Crystal & Space group & System & Functional & Result \\
\hline
CaSmMgO3Cl & P4/nmm & at 300 K & ML-DFT-r2SCAN & lattice thermal conductivity without isotope scattering 3.4 W/(m·K) \\
Sr4PdIr2O9 & P1 & at 300 K & ML-DFT-r2SCAN & lattice thermal conductivity without isotope scattering 2.55 W/(m·K) \\
FrNb(AsO$_{4}$)$_{2}$ & P$\bar{1}$ & temperature: 300 & ML-DFT-r2SCAN & κ$_{L}$ (avg., isotopically pure, 300 K, r2SCAN-BTE) 1.09 W/(m·K) \\
RbBr & Fm$\bar{3}$m & 300 K & ML-r2SCAN+rVV10 & lattice thermal conductivity without isotope scattering 2.33 W/(m·K) \\
GaCoP$_{2}$ & P$\bar{4}$m2 & 300 K & ML-DFT-r2SCAN & lattice thermal conductivity without isotope scattering 66 W/(m·K) \\
RaCa$_{7}$Ge$_{4}$O$_{16}$ & Pnma & - & ML-r2SCAN+rVV10 & κ$_{L}$ (avg., isotopically pure, 300 K, r2SCAN-BTE) 1.89 W/(m·K) \\
LaNbO$_{4}$ & I4$_{1}$/a & 300 K & ML-DFT-r2SCAN & lattice thermal conductivity without isotope scattering 3.23 W/(m·K) \\
Na$_{3}$P$_{5}$O$_{14}$ & P$\bar{1}$ & temperature: 300 & ML-r2SCAN+rVV10 & κ$_{L}$ (avg., isotopically pure, 300 K, r2SCAN-BTE) 1.19 W/(m·K) \\
RaHo2PdO5 & P4/mbm & at 300 K & ML-DFT-r2SCAN & lattice thermal conductivity without isotope scattering 3.3 W/(m·K) \\
Sr2PdSnO6 & P3m1 & at 300 K & ML-DFT-r2SCAN & lattice thermal conductivity without isotope scattering 3.01 W/(m·K) \\
Sm$_{3}$(BO$_{3}$)S$_{3}$ & P$\bar{1}$ & 300 K & ML-DFT-r2SCAN & lattice thermal conductivity without isotope scattering 3.16 W/(m·K) \\
C$_{15}$H$_{9}$BrN$_{2}$O$_{3}$S & P$\bar{1}$ & 300 K & ML-r2SCAN+rVV10 & lattice thermal conductivity without isotope scattering 1.55 W/(m·K) \\
Pb$_{2}$Pa$_{2}$O$_{7}$ & P1 & 300 K & ML-DFT-r2SCAN & lattice thermal conductivity without isotope scattering 1.36 W/(m·K) \\
Al$_{10}$Cu$_{2}$Ge$_{2}$Sb$_{4}$Te$_{5}$Se & P2$_{1}$/c & temperature: 300 & ML-DFT-r2SCAN & κ$_{L}$ (avg., isotopically pure, 300 K, r2SCAN-BTE) 7.3 W/(m·K) \\
Y$_{2}$HfMnVAuS$_{8}$ & P2$_{1}$/c & 300 K & ML-DFT-r2SCAN & lattice thermal conductivity without isotope scattering 1.01 W/(m·K) \\
K$_{7}$Sr$_{6}$Gd$_{2}$B$_{19}$TeO$_{44}$ & R32 & temperature: 300 & ML-DFT-r2SCAN & κ$_{L}$ (avg., isotopically pure, 300 K, r2SCAN-BTE) 0.99 W/(m·K) \\
LaFeO$_{3}$ & Pnma & 300 K & ML-r2SCAN+U & lattice thermal conductivity without isotope scattering 4.9 W/(m·K) \\
NaPb$_{2}$OsO$_{6}$ & P2$_{1}$/c & 300 K & ML-DFT-r2SCAN & lattice thermal conductivity without isotope scattering 1.15 W/(m·K) \\
Cs2HgSnTe4 & I-42m & - & ML-r2SCAN+rVV10 & κ$_{L}$ (avg., isotopically pure, 300 K, r2SCAN-BTE) 0.63 W/(m·K) \\
K2Na4Sn4OsF19 & P-1 & at 300 K & ML-DFT-r2SCAN & lattice thermal conductivity without isotope scattering 0.70 W/(m·K) \\
Ag$_{2}$CdZn$_{3}$Al$_{2}$S$_{8}$ & C2 & 300 K & ML-DFT-r2SCAN & lattice thermal conductivity without isotope scattering 2.61 W/(m·K) \\
Ni2HfO4 & P-4m2 & temperature: 300 & ML-DFT-r2SCAN & κ$_{L}$ (avg., isotopically pure, 300 K, r2SCAN-BTE) 10.5 W/(m·K) \\
FrSnAs & P6$_{3}$mc & - & ML-r2SCAN+rVV10 & κ$_{L}$ (avg., isotopically pure, 300 K, r2SCAN-BTE) 2.16 W/(m·K) \\
AlC$_{6}$As & P6$_{3}$mc & - & ML-DFT-r2SCAN & κ$_{L}$ (avg., isotopically pure, 300 K, r2SCAN-BTE) 8.6 W/(m·K) \\